# Learned estimates of DFT results for materials that may not exist

Calculations on BaCO3 (Pnma) with ML-r²SCAN yield a total (electronic + ionic) dielectric constant of 7.5.